Neural-network predictions (not simulated directly):

Task: estimate the ML-r2SCAN+rVV10 result for Y₄BiTe₇ in #131.
Answer: shear modulus 29.0 GPa

Q: What does ML-r2SCAN give for Y3Mg3RuAg2 in P-62m?
A: The shear modulus is 20.6 GPa.

Task: estimate the ML-r2SCAN result for ordered MgTe₀.₅Se₀.₅ in #160.
Answer: shear modulus 15.5 GPa

Task: estimate the ML-r2SCAN result for Y₆IrCu₂ in #71.
Answer: shear modulus 24.4 GPa

Task: estimate the ML-r2SCAN result for YHf4AlRh5Au2 in Pm.
Answer: shear modulus 47.0 GPa

Task: estimate the ML-r2SCAN result for Cu₇Si in #11.
Answer: shear modulus 54 GPa

Task: estimate the ML-r2SCAN result for AlFePdPt₈ in #12.
Answer: shear modulus 80 GPa

Task: estimate the ML-r2SCAN result for Y₃Zn₄Fe₁₀Si₉As in #83.
Answer: shear modulus 73 GPa